Estimates from a network trained on simulations

amorphous Zr$_{0.9}$Sc$_{0.1}$O$_{1.95}$ gate dielectric on monolayer WS$_2$ | ML-r²SCAN with hybrid band edges (remark: a learned potential made the glass; this method failed a lab check) | electron barrier 1.50 eV
Zn$_3$PdO$_8$ (zinc palladium oxide) (R$\bar{3}$m) | ML-hybrid DFT (HSE06) | estimated band gap 2.29 eV
AuFeAl2 (R-3m), (0001) surface | ML-DFT (r2SCAN) | surface energy 1.22 J/m2
AlInP$_2$(112) [zincblende (110)] on top of cubic CuI(110) | ML-r²SCAN+rVV10 with HSE06 band edges | valence offset (film less substrate) -0.22 eV
RbNa$_2$CuO$_2$ (rubidium sodium copper oxide) (I4mm) | ML-DFT (r2SCAN) | hole mass 5.4 m_e
LaAs$_2$ (lanthanum arsenide) (Cc) | ML-DFT (r2SCAN) | estimated band gap 0.60 eV
Ir-Ni compound Ir$_3$Ni$_5$ (P4/mmm) | ML-DFT (r2SCAN) | shear modulus 128 GPa
Zr-Mg-Al compound ZrMgAl$_2$ (P4/mmm), (110) face | an ML model of the study of adsorption in HSE06 (starting from r²SCAN's structures) | adsorption energy of HCOO by HSE06 -2.96 eV